Machine-learning estimates (not first-principles results).

ML-r2SCAN+rVV10 run on amorphous 37Al2O3·31.5GeO2·31.5HfO2 (remark: a learned potential made the glass) finished: density = 5.22 g/cm³
ML-r2SCAN+rVV10 run on amorphous W57B28La15 oxynitride with 38% N (remark: a learned potential made the glass) finished: density = 6.56 g/cm³
ML-r2SCAN+rVV10 run on amorphous Zn53W24Si23 oxide (remark: a learned potential made the glass) finished: density = 5.09 g/cm³
ML-r2SCAN+rVV10 run on amorphous 72B2O3·23Nb2O5·5Bi2O3 (remark: a learned potential made the glass) finished: density = 3.07 g/cm³
ML-r2SCAN+rVV10 run on amorphous 55.1In2O3·31.8Ga2O3·13.1GeO2 (remark: a learned potential made the glass) finished: density = 6.22 g/cm³
ML-r2SCAN+rVV10 run on amorphous Ti0.89Sc0.11O1.297N0.432 (remark: a learned potential made the glass) finished: density = 4.09 g/cm³
ML-r2SCAN+rVV10 run on a-SiO2–ZnO–CaO (76 mol% SiO2, 13 mol% ZnO, 11 mol% CaO) (remark: a learned potential made the glass) finished: density = 2.62 g/cm³
ML-r2SCAN+rVV10 run on amorphous Ge42Sn5Te53 (remark: a learned potential made the glass) finished: density = 5.60 g/cm³
ML-r2SCAN+rVV10 run on amorphous Si0.56Zr0.44O0.24N1.173 (remark: a learned potential made the glass) finished: density = 4.28 g/cm³
ML-r2SCAN+rVV10 run on amorphous Sn20Ge30Se37S13 (remark: a learned potential made the glass) finished: density = 4.89 g/cm³
ML-r2SCAN run on amorphous Ni29Co21B50 (remark: a learned potential made the glass) finished: density = 7.17 g/cm³
ML-r2SCAN run on Co62Ta22Zr16 glass (remark: a learned potential made the glass) finished: density = 10.77 g/cm³
ML-r2SCAN+rVV10 run on amorphous Sb7Se27S66 (remark: a learned potential made the glass) finished: density = 2.94 g/cm³
ML-r2SCAN+rVV10 run on amorphous Sb7Te77Se16 (remark: a learned potential made the glass) finished: density = 5.63 g/cm³
ML-r2SCAN+rVV10 run on amorphous 75ZnO·13.1In2O3·11.9Ta2O5 (remark: a learned potential made the glass) finished: density = 6.68 g/cm³
ML-r2SCAN+rVV10 run on amorphous 65.8SiO2·24.2Na2O·10.1K2O (remark: a learned potential made the glass) finished: density = 2.37 g/cm³
ML-r2SCAN+rVV10 run on amorphous 34.6HfO2·32.4SnO2·11.7In2O3·21.2ZnO (remark: a learned potential made the glass) finished: density = 7.47 g/cm³
ML-r2SCAN+rVV10 run on amorphous (In2O3)0.364(Ga2O3)0.289(ZnO)0.347 (remark: a learned potential made the glass) finished: density = 6.10 g/cm³
ML-r2SCAN+rVV10 run on amorphous 55.8SiO2·21.4B2O3·8.4Al2O3·14.3ZnO (remark: a learned potential made the glass) finished: density = 2.42 g/cm³
ML-r2SCAN+rVV10 run on amorphous 39.4TeO2·28.7PbO·25.5ZnO·6.4La2O3 (remark: a learned potential made the glass) finished: density = 6.49 g/cm³
ML-r2SCAN+rVV10 run on amorphous 80SiO2·8.1Y2O3·11.9ZnO (remark: a learned potential made the glass) finished: density = 2.95 g/cm³
ML-r2SCAN+rVV10 run on amorphous 53.6TiO2·27.8HfO2·15.5ZrO2·3.1Nb2O5 (remark: a learned potential made the glass) finished: density = 5.81 g/cm³
ML-r2SCAN+rVV10 run on amorphous B34Sr33Si33 oxide (remark: a learned potential made the glass) finished: density = 3.16 g/cm³
ML-r2SCAN+rVV10 run on amorphous Hf0.89Y0.11O1.251N0.463 (remark: a learned potential made the glass) finished: density = 9.36 g/cm³
ML-r2SCAN+rVV10 run on amorphous Sn26Ga16Te43S15 (remark: a learned potential made the glass) finished: density = 5.35 g/cm³
ML-r2SCAN+rVV10 run on amorphous In5Ge24Sb20Te51 (remark: a learned potential made the glass) finished: density = 5.73 g/cm³
ML-r2SCAN run on Co71Y24Zr5 glass (remark: a learned potential made the glass) finished: density = 7.02 g/cm³
ML-r2SCAN+rVV10 run on amorphous Si0.59Al0.41O0.49N0.87 (remark: a learned potential made the glass) finished: density = 2.99 g/cm³
ML-r2SCAN+rVV10 run on amorphous 58SiO2·23.5Al2O3·18.5TiO2 (remark: a learned potential made the glass) finished: density = 2.70 g/cm³
ML-r2SCAN+rVV10 run on amorphous 65.8SnO2·22.8Nb2O5·11.4Ga2O3 (remark: a learned potential made the glass) finished: density = 5.64 g/cm³
ML-r2SCAN+rVV10 run on amorphous 53Ta2O5·17.9P2O5·29.1ZrO2 (remark: a learned potential made the glass) finished: density = 6.06 g/cm³
ML-r2SCAN run on Ni71Co8P21 glass (remark: a learned potential made the glass) finished: density = 8.15 g/cm³